These calculated values have been blurred a little, so none is exact

approximate HSE06 predicts that one Mg atom in place of a host Hf atom directly beside the Sr_Hf substitutional defect in m-HfO2 (remark: the host may rearrange around Mg_Hf–Sr_Hf(+1); a lower state of Mg_Hf–Sr_Hf(+1) may be missing; the host may rearrange around Mg_Hf(+1); the host may rearrange around Sr_Hf(0)) has a binding energy (positive if they attract) (Mg_Hf(+1) + Sr_Hf(0) → Mg_Hf–Sr_Hf(+1)) of 0.83 eV.
approximate HSE06 gives Zn occupying one Ga site paired with F substituting for O at nearest-neighbour distance in β-Ga2O3 a binding energy, neutral complex from neutral partners of 4.32 eV.